Crystal, Symmetry, Case, Functional, Remark, Result
K2BaCo4As4, I-43m, -, ML-DFT (r2SCAN), -, enthalpy of formation -0.42 eV/atom
Si0.5625Ge0.34375Sn0.09375/Ge0.8125Si0.1875 heterostructure grown on Si0.25Ge0.75(001), -, -, ML-HSE06 with spin–orbit coupling, this method failed a lab check, VBM of Si0.5625Ge0.34375Sn0.09375 relative to Si0.1875Ge0.8125 -0.16 eV
CsCl-type TlCl(110) on cubic GaP(110), -, -, ML-r²SCAN+rVV10 with HSE06 band edges, -, VBM of TlCl relative to GaP -1.56 eV
AlPO4, "P2/c, #13", interstitial Li, "an ML model of the study of a defect (r²SCAN, against HSE06's band edges)", further charges may be stable, mid-gap defect formation energy in the most favourable chemical-potential limit 0.34 eV
CoSr gate on a-HfSiO4, -, -, ML-DFT (r2SCAN), a learned potential made the glass; this method failed a lab check, "Φm,eff 3.65 eV"
IrTeO6, R-3, (0001) surface, ML-DFT (r2SCAN), -, γ_surf 0.83 J/m^2
BiTeCl, "Pnma, #62", -, ML-r²SCAN and r²SCAN+rVV10, -, static k value 32.8
Mo2Li3F4, "P-3m1, #164", -, ML-DFT (r2SCAN), -, enthalpy of formation -2.32 eV/atom
"amorphous In–Zn–Sn–O (25 at.% In, 12.5 at.% Zn, 4.2 at.% Sn and 58.3 at.% O)", -, -, ML-r²SCAN+rVV10, a learned potential made the glass, E_form -1.71 eV/atom
Bi2Os4Hf3Sc3, "P-3m1, #164", -, ML-DFT (r2SCAN), -, r2SCAN plasma frequency 2.86 eV
tetragonal BaWO4(101)/hexagonal Nb4AlC3(0001), -, -, ML-r²SCAN+rVV10, this method failed a lab check, ideal work of separation (W_sep) 1.21 J/m^2
amorphous Si60Ta40 oxide, -, -, ML-r²SCAN+rVV10, a learned potential made the glass, E_form -2.98 eV/atom